{"formula": "LaAc3Al4O12", "sg": "R-3m", "xc": "ML-r2SCAN and HSE06", "optical permittivity ε_opt": 4.05}
{"formula": "non-crystalline S81Ge13Sb6", "xc": "ML-r2SCAN+rVV10", "remark": "a learned potential made the glass", "dens. [g cm⁻³]": 2.57}
{"formula": "interface of Si1−xGex (x = 0.71875) with Si1−xGex (x = 0.65625), pseudomorphic on Ge(001)", "xc": "ML-HSE06 with spin–orbit coupling", "remark": "this method failed a lab check", "valence-band edge of the first layer above that of the second layer [eV]": 0.03}
{"formula": "interface of La0.5Bi0.5Al0.25Sc0.75O3 with LaxBi1−xScO3 (x = 0.5), pseudomorphic on KNbO3(001)", "xc": "an ML model of a dielectric-dependent hybrid with spin–orbit coupling", "remark": "this method failed a lab check", "valence-band edge of the first layer above that of the second layer [eV]": -0.04}